Surrogate-model predictions

- Sc2O3, diffusing F interstitials in charge state -1, bixbyite: surrogate HSE06 migration energy 1.66 eV